Surrogate-model predictions

We ran ML-estimated hybrid DFT (HSE06) on a complex of rhenium incorporated on the zirconium sublattice and indium incorporated on the zirconium sublattice (Re_Zr–In_Zr) in baddeleyite (ZrO2) (remark: shallow levels aren't counted) and found that its double donor level (2+/+) below Ec is 2.85 eV. We ran surrogate DFT (r2SCAN) on Sn migration by the interstitial mechanism in Al2O3 in R-3c (corundum, charge +2) and found that its migration barrier is 2.51 eV.